Formula, Space group, Case, Functional, Remark, Result
PdGa/Ge(111) Schottky contact, -, -, ML-r2SCAN with HSE06 band edges, this method failed a lab check, electron injection barrier 0.65 eV
AuGaSe, C2/m, -, ML-r2SCAN+rVV10, without LO-TO splitting, highest Γ-point phonon frequency 262 cm⁻¹
ZrW₂Fe₅, P31m, (21̄1̄1) slab, ML-r²SCAN, -, surface energy 2.72 J m⁻²
SrTiO₃/SrZrₓHf₁₋ₓO₃ (x = 0.5) on a (001) BiGa₀.₇₅Sc₀.₂₅O₃ substrate, -, -, an ML model of a dielectric-dependent hybrid+SOC, this method failed a lab check, VBM of SrTiO₃ relative to SrZr₀.₅Hf₀.₅O₃ 0.72 eV
melt-quenched amorphous Al₀.₄₇Zr₀.₄₆Y₀.₀₇Ox, -, -, ML-r2SCAN with HSE06's shift, a learned potential made the glass; this method failed a lab check, predicted optical band gap Eg from the Tauc plot 5.39 eV
Ca₃Ag₂V₉, Immm, -, ML-r²SCAN, -, shear modulus 33.1 GPa
lanthanum monoarsenide, F4̄3m, "As interstitial, optimal growth conditions for forming the defect", ML-r2SCAN with HSE06 band edges, further charges may be stable, defect formation enthalpy with the Fermi energy at midgap 1.52 eV
GeCu₃, I4/mmm, (001) slab, ML-r²SCAN, -, surface energy 1.18 J m⁻²
RbIO₃(112̄0) [R3m] on top of LaCuO₂(011̄2) [R3̄m], -, -, ML-r2SCAN+rVV10 with HSE06 band edges, -, VBM of RbIO₃ relative to LaCuO₂ -1.53 eV
Rb4Nb8SiS18(VS4)4, P-4m2, -, ML-r²SCAN, -, conduction-band effective mass 4.9 m0
VCoRuRh, Pmmm, "Rh migration by the vacancy mechanism, path: the easiest", ML-r2SCAN on a learned potential's paths, -, E_mig 1.76 eV
C9H6Br3N, P-1, -, ML-HSE, -, high-frequency dielectric constant ε∞ 3.15